Cr₂Mn₃Si (Cm) was studied in ML-r²SCAN, where its energy of formation equals -0.10 eV/atom. Within ML-r²SCAN, CaPd₆Si₄ (P6̄m2) is found to have a shear modulus of 53 GPa. Within ML-HSE06, the (011) surface of RaBiBS4 (C2/m) (from the bulk band edges) is found to have an ionization energy of 5.82 eV. Within ML-r²SCAN, In₂MoO₆ (P4₂/mnm) is found to have a mean lattice thermal conductivity with one isotope of each element at 300 K by the Boltzmann equation in r2SCAN of 7.6 W/(m K). In0.0625Al0.8125Ga0.125N0.9375Sb0.0625/GaAs0.625P0.375 on GaAs(001) was studied in ML-HSE06 + spin-orbit coupling (remark: this method failed a lab check), where its electron barrier from the first layer into the second equals -0.33 eV. Within ML-r2SCAN+rVV10, the (101̄4) surface plane of sodium indate (R3̄m) is found to have an ionization energy of 5.31 eV. Zinc at the tin position in Pd₂SnS₆ (C2/m) was studied in ML-r2SCAN+rVV10 with HSE06 band edges (remark: further charges may be stable), where its transition level above valence band (0/-1) equals 0.50 eV. Within ML-GGA-PBEsol, the (001) surface of Sr2Y3Ag4PbAu8 (Imm2) is found to have a surface energy of 0.82 J/m2. Within ML-r2SCAN+rVV10, glassy Ge₆₀Te₂₅Sb₁₅ (remark: a learned potential made the glass) is found to have a formation energy of 0.13 eV/atom. Within ML-r2SCAN+rVV10, C₉H₈MnO₈ (P1̄) is found to have a mean electron mass of 4.8 m_e. Within ML-r2SCAN with HSE06 band edges, W on Nb's site in LuNbO4 (P2/c) (remark: further charges may be stable) is found to have a transition level above valence band (0/-1) of 4.53 eV. Within ML-r2SCAN+rVV10 with HSE06 band edges, monolayer GeSe on graphite (remark: this method failed a lab check) is found to have an electron barrier of 1.40 eV.